Machine-learning estimates, not calculations

formula & symmetry & case & method & remark & result \\
\hline
diamond-cubic silicon & Fd-3m & diffusion of silicon-site yttrium via silicon vacancies, neutral charge state & ML-estimated DFT-HSE06 & - & migration barrier 2.48 eV \\
β-gallium(III) oxide & - & nearest-neighbor H_i–Li_i pair & surrogate DFT-HSE06 & - & E_bind for H_i⁺¹ + Li_i⁺¹ -> (H_i-Li_i)⁺² (positive = bound) -0.23 eV \\
tetragonal rutile tin dioxide & - & nearest-neighbor As_Sn–Mg_Sn pair & estimated DFT-HSE06 & - & E_bind for neutral defects (positive = bound) 2.83 eV \\
InGaZnO4 & P2/m & N on O's site next to Zn on O's site, an ordered alloy & ML-estimated DFT-HSE06 & shallow levels aren't counted & triple donor level (+2/+3) above E_v 1.63 eV \\
bixbyite indium(III) oxide & - & nearest-neighbor V_O–F_i pair & ML-estimated DFT-HSE06 & - & E_bind for V_O⁺² + F_i⁻¹ -> (V_O-F_i)⁺¹ (positive = bound) 1.51 eV \\
4H-silicon carbide & - & nearest-neighbor Zn_C–F_i pair & ML-DFT-HSE06 & shallow levels aren't counted & transition level (−1/+1) below E_c 1.88 eV \\
monoclinic hafnia & - & nearest-neighbor In_Hf–V_Hf pair & estimated DFT-HSE06 & shallow levels aren't counted & transition level (−3/−1) above E_v 2.12 eV \\
cubic boron nitride & - & nearest-neighbor S_N–F_i pair & surrogate DFT-HSE06 & - & E_bind for S_N⁺¹ + F_i⁰ -> (S_N-F_i)⁺¹ (positive = bound) 0.3 eV \\
wurtzite GaN & P63mc & interstitial Cl next to interstitial Ga & ML-DFT-HSE06 & - & E_bind for Fermi level at the valence band maximum (positive = bound) -0.85 eV \\
rutile germania & P42/mnm & migration of the sulfur interstitial, neutral charge state & ML-DFT-r2SCAN & - & migration barrier 0.83 eV \\
cubic gallium arsenide & - & nearest-neighbor Co_i–Li_i pair & estimated DFT-HSE06 & shallow levels aren't counted & transition level (0/+2) above E_v 1.26 eV \\
w-aluminum nitride & - & nearest-neighbor Hf_Al–Cr_i pair & estimated DFT-HSE06 & shallow levels aren't counted & triple donor level (+2/+3) above E_v 1.16 eV \\
fluorite cerium dioxide & - & nearest-neighbor La_Ce–Mg_Ce pair & estimated DFT-HSE06 & - & E_bind for La_Ce⁻¹ + Mg_Ce⁻² -> (La_Ce-Mg_Ce)⁻³ (positive = bound) 0.08 eV \\
cubic scandia & Ia-3 & nearest-neighbor Ga_Sc–P_Sc pair & ML-estimated DFT-HSE06 & shallow levels aren't counted & triple acceptor level (−3/−2) below E_c 0.45 eV \\
β-silicon nitride & - & nearest-neighbor Ge_Si–Sn_Si pair & surrogate DFT-HSE06 & - & E_bind for neutral defects (positive = bound) -0.09 eV \\
zircon-type hafnium silicate & - & nearest-neighbor Ge_Hf–Y_Hf pair & estimated DFT-HSE06 & - & E_bind for Ge_Hf⁺¹ + Y_Hf⁻¹ -> (Ge_Hf-Y_Hf)⁰ (positive = bound) 0.49 eV \\
theta-aluminum oxide & C2/m & nearest-neighbor Ba_Al–Co_i pair & surrogate DFT-HSE06 & shallow levels aren't counted & double donor level (+1/+2) above E_v 0.67 eV \\
monoclinic zirconium dioxide & P21/c & migration of the magnesium interstitial, neutral charge state & surrogate DFT-HSE06 & - & migration barrier 2.19 eV \\
wurtzite BeO & P63mc & W on Be's site next to a vacancy of Be & surrogate DFT-HSE06 & shallow levels aren't counted & acceptor level (−1/0) above E_v 6.03 eV \\
monoclinic ordered Hf0.5Zr0.5O2 & Pc & nearest-neighbor Ca_Zr–H_i pair, an ordered alloy & ML-DFT-HSE06 & - & E_bind for Ca_Zr⁻² + H_i⁻¹ -> (Ca_Zr-H_i)⁻³ (positive = bound) 0.15 eV \\
rhombohedral lithium tantalate & R3c & migration of the selenium interstitial, 2+ charge state & ML-estimated DFT-r2SCAN & - & migration barrier 1.41 eV \\
tetragonal SrTiO3 & I4/mcm & Al on Ti's site next to Ge on Sr's site & estimated DFT-HSE06 & - & E_bind for Al_Ti⁻¹ + Ge_Sr⁻² -> (Al_Ti-Ge_Sr)⁻³ (positive = bound) -0.02 eV \\
α-quartz SiO2 & P3221 & As on Si's site next to interstitial Cu & ML-DFT-HSE06 & - & E_bind for neutral defects (positive = bound) 4.34 eV \\
rutile titanium dioxide & P42/mnm & diffusion of titanium-site arsenic via titanium vacancies, 3- charge state & estimated DFT-r2SCAN & - & migration barrier 1.84 eV \\